# Neural-network predictions for materials that may not exist (not simulated directly)

## amorphous Al-doped HfO2 (23 cation % Al)
ML-r2SCAN+rVV10 results
remark: a learned potential made the glass
density: 8.42 g/cm³

## a-Ge-Si-Ti-Bi-O (cation ratio Ge:Si:Ti:Bi = 75:15:7:3)
ML-r2SCAN+rVV10 results
remark: a learned potential made the glass
density: 3.51 g/cm³